Estimates, from a fitted model

ML-estimated direct gap [electronvolts]:
Ba3 In1 P3 = 1.10
W<sub>0.95</sub>Mo<sub>0.05</sub>O<sub>2</sub> = 1.25
Ge2 Te3 (#14) = 1.14
Pb<sub>0.2</sub>Sr<sub>0.8</sub>Ti<sub>0.995</sub>Mn<sub>0.005</sub>O<sub>3</sub> = 3.53
Cs2 S3 Si1 (#12) = 4.11
K2Ge6O13 = 5.25
C2 K2 Ni1 = 2.02
KH<sub>9</sub>C<sub>2</sub>NF = 7.58
AgH = 2.63
C3 N1 = 2.95
Ir1 O3 Y1 (#225) = 1.90
Sr0.6Mn0.005Ti0.995Pb0.4O3 (P4mm) = 3.65
Cd3 Ga1 Lu1 S6 = 2.75
Cl2 Cu3 Te2 = 1.31
Ge12 Rb2 Sb6 Se13 Te9 = 0.92
Bi2 Cl9 Rb3 = 3.76